Estimated by a model fitted to DFT

* cubic Y₂O₃ (Ia3̄), O-site vacancy neighboring a substitutional Cu impurity at the Y site: ML-estimated HSE06 (remark: shallow levels aren't counted) trap level E_t − E_v (+/2+) 0.98 eV
* InP, substitutional F impurity at the P site neighboring a substitutional C impurity at the P site: ML-estimated HSE06 (remark: shallow levels aren't counted) trap level E_t − E_v (0/+) 1.21 eV
* AlN, substitutional Re impurity at the Al site neighboring a substitutional Be impurity at the Al site: surrogate HSE06 (remark: shallow levels aren't counted) trap level E_t − E_v (-/0) 3.84 eV
* ZnO, vanadium interstitial neighboring a substitutional P impurity at the Zn site: ML-estimated HSE06 (remark: shallow levels aren't counted) trap level E_t − E_v (2+/3+) 1.16 eV